ML-DFT-HSE06 predicts that SrCaSi in P-6m2 has a predicted bandgap of 0.28 eV. an ML model of an optimally tuned hybrid with spin-orbit coupling predicts that Ti4WO11 in P21/m, no. 11 has a predicted bandgap of 3.57 eV. ML-DFT-HSE06 gives Zn3TeI4 in I-4m2, no. 119 a predicted bandgap of 2.98 eV. ML-GW (G0W0 from r2SCAN) predicts that CaZnS2 in I-42d, no. 122 has a predicted bandgap of 4.33 eV. ML-G0W0 with spin-orbit coupling predicts that ZnBe4S5 in P21, no. 4 has a predicted bandgap of 5.12 eV. ML-DFT-HSE06 gives SrCu4S4 in P-3m1, no. 164 a predicted bandgap of 0.00 eV. ML-DFT-HSE06 predicts that BaPdO3 in R-3, no. 148 has a predicted bandgap of 2.99 eV. ML-DFT-HSE06 gives Ba3YMg2O9 in P-3m1 a predicted bandgap of 0.00 eV. ML-DFT-HSE06 predicts that BaTcO3 in Pm-3m, no. 221 has a predicted bandgap of 2.64 eV. ML-DFT-HSE06 predicts that Co2NbTe3 in P-4m2, no. 115 has a predicted bandgap of 0.00 eV. ML-DFT-HSE06 gives Al3CuAg2Te6 in I-4m2, no. 119 a predicted bandgap of 1.64 eV. ML-DFT-HSE06 gives Sr5La4Ti7O23 in P-3m1, no. 164 a predicted bandgap of 0.00 eV. ML-DFT-HSE06 gives C11H15Cl2NS2 in P21, no. 4 a predicted bandgap of 4.12 eV. ML-DFT-HSE06 predicts that InNpO4 in P32 has a predicted bandgap of 2.81 eV. ML-DFT-HSE06 predicts that Ga7Nb3W4O30 in R3, no. 146 has a predicted bandgap of 5.02 eV. ML-DFT-HSE06 predicts that Na3Sr2PaO6 in C2/m has a predicted bandgap of 5.40 eV.